ML estimates (not calculations).

[ML-r2SCAN] La₂Al₃Sn (space group Pmm2, No. 25): elastic shear modulus = 48.9 GPa
[ML-r2SCAN] ZnGa₃Al (space group P-1, No. 2): elastic shear modulus = 17.6 GPa
[ML-r2SCAN+rVV10] C₆H₁₀O₂S (space group Pnma, No. 62): elastic shear modulus = 5.7 GPa
[ML-r2SCAN] Ga₃N₂In₁₈ (space group Cm, No. 8): elastic shear modulus = 12.2 GPa
[ML-r2SCAN+D4] Cu₂WS₇ (space group Cm, No. 8): elastic shear modulus = 11.8 GPa
[ML-r2SCAN] FrAm₂Ta₃O₁₀ (space group C2/m, No. 12): elastic shear modulus = 49.0 GPa
[ML-PBEsol] Hf₅Tl₂B₈ (space group P-6m2, No. 187): elastic shear modulus = 110 GPa
[ML-r2SCAN+rVV10] C14H14ClNO2S (space group P-1): elastic shear modulus = 5.1 GPa